Approximate values from a learned model for materials that may not exist:

## HfO2-SiO2-Al2O3 glass (molar ratio 73.5:24.5:2)
ML-r²SCAN+rVV10 results
remark: a learned potential made the glass
dens.: 7.5 g/cc

## amorphous Y71Al29 oxynitride with 28% N
ML-r²SCAN+rVV10 results
remark: a learned potential made the glass
dens.: 4.6 g/cc

## TiO2-doped P2O5 glass (3.9 mol% TiO2)
ML-r²SCAN+rVV10 results
remark: a learned potential made the glass
dens.: 2.6 g/cc

## Ni85Mg8W7 glass
ML-r2SCAN results
remark: a learned potential made the glass
dens.: 9.4 g/cc

## MgO-doped SiO2 glass (18 mol% MgO)
ML-r²SCAN+rVV10 results
remark: a learned potential made the glass
dens.: 2.4 g/cc

## Mg66Al20Zr14 glass
ML-r2SCAN results
remark: a learned potential made the glass
dens.: 2.7 g/cc

## Te59Se22Sb19 glass
ML-r²SCAN+rVV10 results
remark: a learned potential made the glass
dens.: 5.6 g/cc

## Al2O3-TiO2-La2O3-Sc2O3 glass (molar ratio 60:26.1:7:7)
ML-r²SCAN+rVV10 results
remark: a learned potential made the glass
dens.: 3.7 g/cc

## amorphous Si87Ti7Ta6 oxide
ML-r²SCAN+rVV10 results
remark: a learned potential made the glass
dens.: 2.6 g/cc

## Se36P33Ge31 glass
ML-r²SCAN+rVV10 results
remark: a learned potential made the glass
dens.: 4.0 g/cc

## Si0.82Y0.18O0.62N0.86 glass
ML-r²SCAN+rVV10 results
remark: a learned potential made the glass
dens.: 3.3 g/cc

## Co79Nb21 glass
ML-r2SCAN results
remark: a learned potential made the glass
dens.: 8.9 g/cc

## amorphous Y47Al32Ni21 oxide
ML-r²SCAN+rVV10 results
remark: a learned potential made the glass
dens.: 4.6 g/cc

## Hf0.73Al0.27O1.07N0.53 glass
ML-r²SCAN+rVV10 results
remark: a learned potential made the glass
dens.: 8.5 g/cc

## Te56S25Sb12Ge7 glass
ML-r²SCAN+rVV10 results
remark: a learned potential made the glass
dens.: 5.0 g/cc

## amorphous Co58Fe31B11
ML-r2SCAN results
remark: a learned potential made the glass
dens.: 8.2 g/cc

## Hf0.57Si0.28Zr0.15O1.66N0.23 glass
ML-r²SCAN+rVV10 results
remark: a learned potential made the glass
dens.: 7.0 g/cc

## Al0.77Y0.23O0.73N0.51 glass
ML-r²SCAN+rVV10 results
remark: a learned potential made the glass
dens.: 3.7 g/cc

## As37Hf26Se26In11 glass
ML-r²SCAN+rVV10 results
remark: a learned potential made the glass
dens.: 7.6 g/cc

## amorphous Si85Ba15 oxide
ML-r²SCAN+rVV10 results
remark: a learned potential made the glass
dens.: 2.8 g/cc

## La2O3-Nb2O5-TiO2 glass (molar ratio 40.3:27.7:31.9)
ML-r²SCAN+rVV10 results
remark: a learned potential made the glass
dens.: 5.4 g/cc

## As47Te27Ga19Se7 glass
ML-r²SCAN+rVV10 results
remark: a learned potential made the glass
dens.: 5.1 g/cc

## MgO-Al2O3-SnO2 glass (molar ratio 47.9:22.7:29.4)
ML-r²SCAN+rVV10 results
remark: a learned potential made the glass
dens.: 4.2 g/cc

## amorphous Ti62Ca28W10
ML-r2SCAN results
remark: a learned potential made the glass
dens.: 4.1 g/cc